Rough figures, taken from calculations and perturbed at random

monoclinic gallium sesquioxide, Ca<sub>Ga</sub>-Cl<sub>O</sub> associate / approximate hybrid DFT (HSE06) / binding energy (positive if they attract) (between neutral defects) 4.16 eV
monoclinic hafnium(IV) oxide [P2<sub>1</sub>/c], Lu<sub>Hf</sub>-Sr<sub>Hf</sub> associate / approximate hybrid DFT (HSE06) (remark: the host may rearrange around Lu_Hf–Sr_Hf(-1); the host may rearrange around Sr_Hf(0)) / binding energy (positive if they attract) (Lu_Hf(-1) + Sr_Hf(0) → Lu_Hf–Sr_Hf(-1)) 1.05 eV
α-aluminum(III) oxide, Ge<sub>Al</sub>-V<sub>O</sub> associate / approximate hybrid DFT (HSE06) (remark: Ge_Al–v_O(-3) can rearrange into a lower defect; Ge_Al–v_O can rearrange into a lower defect; some electrons of Ge_Al(-3) may be the host's own) / binding energy (positive if they attract) (Ge_Al(-3) + v_O(0) → Ge_Al–v_O(-3)) 3.35 eV
HfZrO4 [Pc], Al on Hf's site next to N on O's site, an ordered alloy / approximate hybrid DFT (HSE06) (remark: the host may rearrange around Al_Hf–N_O(+6); Al_Hf–N_O(+6) may not be converged; the host may rearrange around Al_Hf(+1); the host may rearrange around N_O(+5); N_O(+5) may not be converged) / binding energy (positive if they attract) (Al_Hf(+1) + N_O(+5) → Al_Hf–N_O(+6)) 3.35 eV
hexagonal gallium mononitride, Zn<sub>Ga</sub>-H<sub>i</sub> associate / approximate hybrid DFT (HSE06) / binding energy (positive if they attract) (Zn_Ga(-1) + H_i(+1) → Zn_Ga–H_i(0)) 0.98 eV
4H-carborundum, Be<sub>Si</sub>-Ga<sub>Si</sub> associate / approximate hybrid DFT (HSE06) / binding energy (positive if they attract) (Be_Si(0) + Ga_Si(-1) → Be_Si–Ga_Si(-1)) -0.2 eV
c-elemental silicon, As<sub>Si</sub>-O<sub>i</sub> associate / approximate hybrid DFT (HSE06) / binding energy (positive if they attract) (Fermi level at the valence band's top) 0.06 eV